Approximate values from a learned model (not calculations)

Na3Al4AgTe8 [Ibam] | ML-DFT-HSE06 | electronic permittivity 6.11
Mg3SbN [Pm-3m] | ML-DFT-r2SCAN | electronic permittivity by r2SCAN 10.4
Cd$_3$Cl$_{18}$K$_2$S$_2$Ta$_2$Zr [P$\bar{1}$] | ML-DFT-HSE06 | electronic permittivity 3.26
BrF$_3$HSiY [P2/m] | ML-r2SCANh | electronic permittivity 2.90
Ag$_3$Cr$_3$MoO$_{18}$W$_3$ [P$\bar{1}$] | ML-HSE06, on the structure from r2SCAN | electronic permittivity 4.90
CaBe2As2 [I4/mmm] | ML-r2SCAN and r2SCAN+rVV10 | electronic permittivity 9.8
Br$_2$C$_2$N$_2$O$_2$ [P2$_1$2$_1$2$_1$] | ML-DFT-r2SCAN | electronic permittivity by r2SCAN 2.90
O$_6$SSr$_3$ [Cmc2$_1$] | ML-DFT-HSE06 | electronic permittivity 2.70
Ca$_3$Cs$_6$Se$_4$Te$_8$Zr$_3$ [Cmc2$_1$] | ML-r2SCANh | electronic permittivity 4.75
Hf$_7$O$_{20}$Ti$_3$ [Pccn] | ML-r2SCANh | electronic permittivity 4.79
Cd$_2$SeTe$_2$Zn [Cmc2$_1$] | ML-DFT-r2SCAN | electronic permittivity by r2SCAN 7.17
Al$_2$S$_4$Sr [Cccm] | ML-DFT-r2SCAN | electronic permittivity 4.17
O$_4$TeZn [P4/m] | ML-DFT-HSE06 | electronic permittivity 3.37
CaLiSb [P4/nmm] | ML-DFT-r2SCAN | electronic permittivity by r2SCAN 8.9
Rb$_2$S [P6$_3$/mmc] | ML-DFT-r2SCAN | electronic permittivity by r2SCAN 3.57
Gd$_2$O$_{36}$Se$_9$Y$_4$ [P2$_1$/c] | ML-DFT-HSE06 | electronic permittivity 2.73